# Values estimated by a neural network for materials that may not exist

Ag₂SiTe₂Se (100) [No. 36], from the bulk band edges
functional: ML-r2SCAN+rVV10
ionization potential (IP): 5.0 eV

Na3TaO4 [P2/c], (011) surface, from the bulk band edges
functional: ML-r2SCAN
ionization potential (IP): 5.0 eV